Neural-network predictions for known or invented materials.

an ML model of the study of a defect (r²SCAN, against HSE06's band edges) predicts that a substitutional Be impurity at the Al site (Be_Al) in AlTaO4 (space group Pnc2) (remark: further charges may be stable) has a formation energy of the defect with the Fermi level at mid-gap, under growth conditions that favour it of 0.84 eV. ML-r²SCAN with HSE06 band edges gives interstitial H (H_i) in andalusite (Al2SiO5) (in the growth environment that most promotes this defect) (remark: further charges may be stable) a defect formation enthalpy with the Fermi energy at midgap of 1.28 eV. ML-r²SCAN with HSE06 band edges predicts that a substitutional Ta impurity at the Cd site (Ta_Cd) in SrCaCdSb2 (space group Cmc21) (in the growth environment that most promotes this defect) (remark: further charges may be stable) has a defect formation enthalpy with the Fermi energy at midgap of 1.92 eV. ML-r²SCAN with HSE06 band edges predicts that a substitutional Ga impurity at the Si site (Ga_Si) in Ba2Si3O8 (space group P21/c) (in the growth environment that most promotes this defect) (remark: further charges may be stable) has a defect formation enthalpy with the Fermi energy at midgap of 0.56 eV. ML-r²SCAN with HSE06 band edges gives Li vacancy in LiSrAs3O9 (space group Pnma) (in the growth that favours it most) (remark: further charges may be stable) a defect formation enthalpy with the Fermi energy at midgap of 1.20 eV. ML-r²SCAN with HSE06 band edges gives Mg on La's site in LaBO3 (space group P21/m) (in the growth that favours it most) (remark: further charges may be stable) a defect formation enthalpy with the Fermi energy at midgap of 0.95 eV. ML-r²SCAN+rVV10 with HSE06 band edges gives a substitutional Al impurity at the Be site (Al_Be) in Mg2Be2TeS3 (space group C2) (in the growth environment that most promotes this defect) (remark: further charges may be stable) a defect formation enthalpy with the Fermi energy at midgap of -0.08 eV. ML-r²SCAN+rVV10 with HSE06 band edges predicts that interstitial Bi (Bi_i) in BiSc3Te6 (space group C2/m) (in the growth environment that most promotes this defect) (remark: further charges may be stable) has a defect formation enthalpy with the Fermi energy at midgap of 1.22 eV. ML-r²SCAN with HSE06 band edges predicts that substitutional N (N_Ge) in Ge (space group Fd-3m) (in the growth environment that most promotes this defect) (remark: further charges may be stable) has a defect formation enthalpy with the Fermi energy at midgap of 3.04 eV. an ML model of the study of a defect (r²SCAN+rVV10, against HSE06's band edges, with one trapped carrier's self-interaction removed) predicts that a substitutional S impurity at the Cl site (S_Cl) in Tl6Cd2I3Cl7 (space group Cm) (remark: further charges may be stable) has a formation energy of the defect with the Fermi level at mid-gap, under growth conditions that favour it of 0.08 eV. an ML model of the study of a defect (r²SCAN, against HSE06's band edges) gives a substitutional Ce impurity at the La site (Ce_La) in LiAgLa2O4 (space group P-3m1) (remark: further charges may be stable) a formation energy of the defect with the Fermi level at mid-gap, under growth conditions that favour it of 0.69 eV. ML-r²SCAN with HSE06 band edges predicts that F on Se's site in CdSe (space group F-43m) (in the growth that favours it most) (remark: further charges may be stable) has a defect formation enthalpy with the Fermi energy at midgap of 0.61 eV. ML-r²SCAN with HSE06 band edges gives a substitutional N impurity at the O site (N_O) in NbO2 (space group P21/c) (in the growth environment that most promotes this defect) (remark: further charges may be stable) a defect formation enthalpy with the Fermi energy at midgap of 0.91 eV. ML-r²SCAN with HSE06 band edges gives interstitial F (F_i) in MnZnF4 (space group I41/a) (in the growth environment that most promotes this defect) (remark: further charges may be stable) a defect formation enthalpy with the Fermi energy at midgap of -0.17 eV. ML-r²SCAN with HSE06 band edges gives the Cs vacancy (V_Cs) in CsNiP3O9 (space group Pnma) (in the growth environment that most promotes this defect) (remark: further charges may be stable) a defect formation enthalpy with the Fermi energy at midgap of 0.13 eV. ML-r²SCAN with HSE06 band edges predicts that Co on Pd's site in K8Pd6Se13 (space group R-3m) (in the growth that favours it most) (remark: further charges may be stable) has a defect formation enthalpy with the Fermi energy at midgap of 0.43 eV.